A fitted model's guesses for possibly hypothetical materials (not first-principles results).

compound	symmetry	method	remark	result
amorphous Si54Sc46 oxynitride with 8% N	-	ML-DFT-r2SCAN	a learned potential made the glass	formation energy E_f -3.08 eV atom⁻¹
Ir₃Si₄(100) [Pnma] grown on palladium(111) [Fm3̄m]	-	ML-r²SCAN+rVV10	this method failed a lab check	interface separation energy 4.21 J m-2
niobium carbide/gallium arsenide (100)	-	ML-DFT-r2SCAN	-	specific interfacial energy 0.84 J m-2
Fm-3m SrTe(100) on Fm-3m Li2S(111)	-	ML-r²SCAN+rVV10 with HSE06 band edges	-	ΔEv (SrTe relative to Li₂S) 1.17 eV
F dissolved in Cu at 500 K	-	ML-DFT-r2SCAN	-	Gibbs free energy of grain boundary segregation -0.97 eV
Br1 Cs1 I4 Sn2(110) surface	I4/mcm, No. 140	ML-DFT-r2SCAN	-	γ_surf 0.09 J m-2
La1 Pd2	Cmcm, No. 63	ML-DFT-r2SCAN	-	ħω_p (r²SCAN) 3.53 eV
amorphous Si69P17Al14 oxynitride with 15% N	-	ML-r²SCAN with HSE06's shift	a learned potential made the glass; this method failed a lab check	predicted Tauc gap energy ET 6.27 eV